Estimated by a model fitted to DFT

{"formula": "Ti(0001) on Mo2N(101) (anti-anatase structure)", "xc": "ML-estimated r2SCAN+rVV10", "remark": "this method has passed no lab check, and failed one on pairs that react", "work of separation [J/m²]": 5.63}
{"formula": "Fm-3m Rb₂S(111) covered by Fm-3m Rb₂Se(111)", "xc": "ML-estimated r2SCAN+rVV10", "work of separation [J/m²]": 0.42}
{"formula": "BN(0001) (layered boron nitride structure)/Ti(0001) interface", "xc": "ML-estimated r2SCAN+rVV10", "remark": "this method failed its lab check", "work of separation [J/m²]": 0.76}
{"formula": "P2₁2₁2₁ GeF₂(101) covered by R-3m LiPb(01-12)", "xc": "ML-estimated r2SCAN+rVV10", "remark": "this method failed a lab check: work of separation", "work of separation [J/m²]": 0.59}
{"formula": "P6₃/mmc Hf(0001) covered by P4/mmm CoPt(001)", "xc": "ML-estimated r2SCAN+rVV10", "work of separation [J/m²]": 5.8}
{"formula": "R3m MoS₂(0001) covered by P2₁/c Pd₇Se₂(001)", "xc": "ML-estimated r2SCAN+rVV10", "remark": "this method failed a lab check: work of separation", "work of separation [J/m²]": 0.7}
{"formula": "Cmc2₁ K₂S₃(100) covered by R-3c InBO₃(10-14)", "xc": "ML-estimated r2SCAN+rVV10", "work of separation [J/m²]": 0.82}
{"formula": "Pnma Na₂S₅(110) covered by P2₁/m ZrTe₃(001)", "xc": "ML-estimated r2SCAN+rVV10", "remark": "this method failed a lab check: work of separation", "work of separation [J/m²]": 0.21}
{"formula": "Im-3m W(110) on Pnma PdSi(011)", "xc": "ML-estimated r2SCAN+rVV10", "work of separation [J/m²]": 3.76}
{"formula": "Pm-3m TiRu(110) covered by Pm-3m SmRh(111)", "xc": "ML-estimated r2SCAN+rVV10", "work of separation [J/m²]": 3.65}
{"formula": "Pm-3m TiRu(100) covered by P6/mmm AlB₂(10-11)", "xc": "ML-estimated r2SCAN+rVV10", "work of separation [J/m²]": 4.28}
{"formula": "Fm-3m Na₂Te(111) covered by Pm-3m FeNi₃(100)", "xc": "ML-estimated r2SCAN+rVV10", "remark": "this method failed a lab check: work of separation", "work of separation [J/m²]": 0.9}
{"formula": "P2₁/m Ir₄Si₅(001) covered by P6/mmm YSi₂(10-11)", "xc": "ML-estimated r2SCAN+rVV10", "work of separation [J/m²]": 2.44}
{"formula": "P6₃mc AlN(11-20) covered by Pnna SnWO₄(010)", "xc": "ML-estimated r2SCAN+rVV10", "work of separation [J/m²]": 1.05}
{"formula": "P-3m1 ZrSe₂(0001) covered by Pn-3m Cu₂O(111)", "xc": "ML-estimated r2SCAN+rVV10", "work of separation [J/m²]": 0.61}
{"formula": "Pm-3m TlCl(100) covered by P6₃mc ZnO(11-20)", "xc": "ML-estimated r2SCAN+rVV10", "work of separation [J/m²]": 0.47}
{"formula": "Fd-3m LuIr2(110) on Fm-3m NdSe(100)", "xc": "ML-estimated r2SCAN+rVV10", "work of separation [J/m²]": 2.6}
{"formula": "Pm-3m TlCl(110) covered by C2/m Ni₃Sn₄(100)", "xc": "ML-estimated r2SCAN+rVV10", "remark": "this method failed a lab check: work of separation", "work of separation [J/m²]": 1.04}
{"formula": "P6/mmm AlB₂(0001) covered by P4/mmm TaRu(110)", "xc": "ML-estimated r2SCAN+rVV10", "work of separation [J/m²]": 4.54}
{"formula": "Im-3m Na(110) covered by Fm-3m HfB₁₂(110)", "xc": "ML-estimated r2SCAN+rVV10", "work of separation [J/m²]": 1.93}
{"formula": "Mo(110) on BeO(11−20) (wurtzite structure)", "xc": "ML-estimated r2SCAN+rVV10", "remark": "this method failed a lab check: a work of adhesion's change between two substrates", "work of separation [J/m²]": 1.31}
{"formula": "WSi-terminated W₅Si₃(110) (W5Si3 structure)/Re(0001) interface", "xc": "ML-estimated r2SCAN+rVV10", "remark": "this method has passed no lab check, and failed one on pairs that react", "work of separation [J/m²]": 5.04}
{"formula": "Fm-3m InTe(111) on Fm-3m ScB12(111)", "xc": "ML-estimated r2SCAN+rVV10", "work of separation [J/m²]": 1.74}
{"formula": "I4/mmm TaNi₂(110) covered by P-3m1 TiTe₂(0001)", "xc": "ML-estimated r2SCAN+rVV10", "work of separation [J/m²]": 1.7}